- I4/mmm SnF4(001) on I41/a BaMoO4(001): ML-r2SCAN+rVV10 with HSE06 band edges valence band offset (SnF₄ relative to BaMoO₄) -4.02 eV
- GaSb(110)/BeO(101̄0) interface: ML-r2SCAN+rVV10 with HSE06 band edges valence band offset (GaSb relative to BeO) 4.07 eV
- BaTiF₆(112̄0)/rhombohedral Ga₂O₃(101̄1) interface: ML-r2SCAN+rVV10 with HSE06 band edges valence band offset (BaTiF₆ relative to Ga₂O₃) -2.24 eV
- BaMg₂P₂(0001)/LaOS(110) interface, coincidence cell 2: ML-r2SCAN+rVV10 with HSE06 band edges valence band offset (BaMg₂P₂ relative to LaOS) 0.10 eV